# Surrogate-model predictions for known or invented materials

We ran ML-r2SCAN+rVV10 on Hf₃Ni₁₄Ge₇BiAs₇ (P3̄m1) and found that its percentage of solar radiation absorbed by an opaque slab is 42.0 %.
We ran ML-r2SCAN on La₂Ni₄SrGa (P3̄m1) and found that its percentage of solar radiation absorbed by an opaque slab is 42.5 %.
We ran ML-r2SCAN on NbPt₈ (I4/mmm) and found that its percentage of solar radiation absorbed by an opaque slab is 31.4 %.
When Sn₂MgSbO₆ (Fm3̄m) is calculated with ML-r2SCAN, the percentage of solar radiation absorbed by an opaque slab is 73.6 %.
When Sc₃NiTi₂Sn₃ (P6̄2m) is calculated with ML-r2SCAN, the percentage of solar radiation absorbed by an opaque slab is 49.3 %.
When FeZnSi₃ (I4mm) is calculated with ML-r2SCAN, the percentage of solar radiation absorbed by an opaque slab is 46.1 %.
When Ca₂Pd₆ZnB (R3̄m) is calculated with ML-r2SCAN, the percentage of solar radiation absorbed by an opaque slab is 43.4 %.
When NiZn₄Al₈ (I4/mmm) is calculated with ML-r2SCAN, the percentage of solar radiation absorbed by an opaque slab is 21.2 %.